According to ML-r²SCAN, Pb5Zr4GeO15 (space group No. 8) has a wavenumber of the most intense infrared band of 311 cm⁻¹.
At the ML-r²SCAN+rVV10 and r²SCAN level, BaDy2O4 (space group No. 166) shows a wavenumber of the most intense infrared band of 232 cm⁻¹.
According to ML-r²SCAN, LiAg6AuS4 (space group No. 9) has a wavenumber of the most intense infrared band of 285 cm⁻¹.
According to ML-r²SCAN+rVV10 and r²SCAN, Ba2Hf3S8 (space group No. 12) has a wavenumber of the most intense infrared band of 167 cm⁻¹.